These calculated values have been blurred a little, so none is exact

1. wurtzite ZnO, copper replacing a zinc atom: approximate HSE06 (remark: at or just beyond a band edge in HSE06) 0/-1 thermodynamic level (from VBM) 2.77 eV
2. HfO2 (space group P21/c), +2 state of the interstitial Co atom, monoclinic, unpaired electrons: 1: approximate r2SCAN (remark: If the spin changes on the way, to 3 unpaired electrons, the barrier in r2SCAN could be as low as 3.10 eV; If the spin changes on the way, to 3 unpaired electrons, the barrier in HSE06 could be as low as 2.89 eV) rate-limiting migration barrier (along [1 0 1]) 3.57 eV
3. Ga2O3 (space group C2/m), Ga-site Si with an adjacent Ga vacancy in the -2 charge state, β-phase: approximate HSE06 (remark: r2SCAN's barrier changed by +0.40 eV from the smaller supercell to the larger, so it may not be converged in the cell's size) kinetic barrier to long-range diffusion (within the (1 0 0) plane) 2.74 eV
4. alpha-Al2O3, substitutional F on the O sublattice paired with Y on the Al site: approximate HSE06 (remark: some electrons of F_O–Y_Al(-2) may be the host's own) binding energy associated with F_O(-1) + Y_Al(0) + e⁻ → F_O–Y_Al(-2) 1.58 eV
5. 4H-SiC, boron at a silicon site paired with a missing carbon atom: approximate HSE06 binding energy (Fermi level at the conduction band's bottom) 0.1 eV
6. CdTe, diffusing Cr interstitials [+1], zinc-blende, unpaired electrons: 5: approximate r2SCAN (remark: The lowest form's or the saddle's largest moves, in the smaller cell and then in HSE06, add up to over 0.8 Å, so HSE06's value is less sure) migration energy (in all three dimensions) 0.29 eV
7. CuAu-type InGaAs2, nearest-neighbor pair of Zn in place of one Ga atom and a C_As substitution, an ordered alloy: approximate HSE06 binding energy of the neutral pair -0.8 eV
8. bixbyite In2O3, Si in place of one In atom beside C replacing an O atom: approximate HSE06 (remark: C_O–Si_In(+4) has rearranged away from the named sites; the host may rearrange around C_O(+4)) binding energy of the complex formed via C_O(+4) + Si_In(+1) + e⁻ → C_O–Si_In(+4) 1.22 eV
9. HfZrO4 (space group Pc), C_O-Ta_Hf complex, an ordered alloy: approximate HSE06 binding energy (attraction positive) for C_O(-2) + Ta_Hf(-1) → C_O–Ta_Hf(-3) 0.26 eV
10. fluorite CaF2, nearest-neighbour pair of a vacancy on the Ca sublattice and interstitial H: approximate HSE06 (remark: the host may rearrange around v_Ca–H_i(+1); the host may rearrange around v_Ca(+1); a lower state of v_Ca(+1) may be missing) binding energy when E_F lies at the host's own trapped hole's level 0.47 eV
11. α-quartz SiO2, 1NN complex of the C-on-O substitution with Zr substituting for Si: approximate HSE06 (remark: C_O–Zr_Si(-2) has rearranged away from the named sites) binding energy of the complex formed via C_O(-2) + Zr_Si(0) → C_O–Zr_Si(-2) 1.35 eV
12. zinc-blende AlAs (space group F-43m), beryllium atom occupying an aluminum site next to substitutional beryllium on the aluminum sublattice: approximate HSE06 fixed-charge binding energy (q = 0) 0.67 eV